Neither calculated nor measured, every value below is a machine-learned model's estimate of what the named method would find. Some random noise has been added.

Based on estimated HSE06, the binding energy (cost of moving the two defects far apart, all species neutral) for SiGe, ordered as zinc blende (the real alloy is random) containing a single Se atom replacing Ge and Ca at a site normally held by Si as nearest neighbours is estimated at 2.9 eV.
For In(101)/C-ended W2C(110) (ζ-Fe2N structure) with 0.44 ML of S between film and substrate (remark: this method has passed no lab check, and failed one on pairs that react), estimated r2SCAN+rVV10 gives the work of separation (relaxed, with the impurity staying on whichever surface gives the lower energy) as 1.2 J/m².
This section concerns Al-ended 211 MAX-type Ti2AlN(0001) covered first with a sheet density of 3.7e14 C atoms per cm² and then with TiAl(101) (remark: this method has passed no lab check, and failed one on pairs that react), whose relaxed film-substrate work of separation in estimated r2SCAN+rVV10 is 3.0 J/m².
Estimated r2SCAN+rVV10 work of adhesion (energy per area to part the interface into relaxed surfaces, leaving the impurity where the energy is lower) for a film of Fe(110) on baddeleyite-type ZrO2(001) with Mn impurities at 7.5e14 cm⁻² at the interface (remark: this method failed a lab check: a work of adhesion's change between two substrates): 2.4 J/m2.
Property: binding energy (cost of moving the two defects far apart, all species neutral); system: the first-neighbour pair formed by W substituting for Y and a vacancy on the Y sublattice in Y2O3; estimated HSE06 value: 4.4 eV.
The work of separation after relaxation for Mg(0001)/NbC(001) (rock salt structure) with Mn at a coverage of 1.17 ML between film and substrate (remark: this method has passed no lab check, and failed one on pairs that react), according to estimated r2SCAN+rVV10, is about 3.02 J/m².
